Surrogate-model predictions

P63/mcm Hf5Ge3(10-10) on Pnma CaZrO3(100) was studied in surrogate r²SCAN+rVV10 (remark: this method failed a lab check: work of separation), where its work of separation W_sep equals 2.44 J m-2.